Predictions of a model fitted to DFT (not first-principles results)

[ML-HSE06, on the structure from r²SCAN+U] rhombohedral RaSr4S8 (R-3m, rhombohedral): electronic permittivity = 4.1
[ML-r2SCAN meta-GGA] orthorhombic AgUO2(BO3) (Pbcm, orthorhombic), at 300 kelvin: isotopically pure lattice thermal conductivity = 1.5 W/(m K)
[ML-r²SCAN+rVV10] monoclinic BaAgBiS3 (P21/m, monoclinic): bulk modulus = 50 GPa
[ML-r2SCAN meta-GGA] monoclinic Nb6Zn5NiAu (P2, monoclinic) (remark: without LO-TO splitting): top optical phonon = 278 cm-1
[ML-r2SCAN meta-GGA] tetragonal Rb3SeF7 (P4/mbm, tetragonal), (201) facet: ionization energy = 6.0 eV
[ML-r²SCAN+rVV10 with HSE06 band edges] Ru(0001) contact to monolayer GeS (remark: this method failed a lab check): electron barrier = 0.9 eV
[ML-r2SCAN meta-GGA] tetragonal EuMg2H6 (P4/mmm, tetragonal): bulk modulus = 45 GPa
[ML-HSE06 hybrid DFT] orthorhombic Th2NHTe2 (Ibam, orthorhombic): estimated band gap = 1.5 eV
[ML-r2SCAN meta-GGA] tetragonal Y5RhAl4 (P4/mmm, tetragonal): plasma frequency = 3.2 eV
[ML-r2SCAN meta-GGA] La(BF4)3 (P63/m): hole mass = 24 m_e
[ML-r²SCAN+U] Na2MgO2 (I4/mmm): estimated band gap = 2.6 eV
[ML-r2SCAN meta-GGA] cubic BaLaAgSeO6 (F-43m, cubic): electronic permittivity = 4.8
[ML-r2SCAN meta-GGA] tetragonal Pd4HgZn2Bi (I4/mmm, tetragonal): estimated band gap = 0.0 eV
[ML-r2SCAN meta-GGA] hexagonal Ba2PtCuP2 (P-6m2, hexagonal): shear modulus = 39 GPa
[ML-r2SCAN meta-GGA] monoclinic Y3CoNi (C2/m, monoclinic): plasma frequency = 1.9 eV
[ML-r2SCAN meta-GGA] cubic ZrRh3B (Pm-3m, cubic) (remark: without LO-TO splitting): top optical phonon = 547 cm-1